compound, symmetry, theory, remark, predicted band gap [eV]
K3Dy(VO4)2, No. 164, ML-DFT-HSE06, 4f levels left out, 4.98